HfTi2PdN (space group P4/mmm)
functional: ML-DFT-r2SCAN
G: 99 GPa

Ba2ZnSn (space group P2_1/m, #11)
functional: ML-DFT-r2SCAN
G: 15 GPa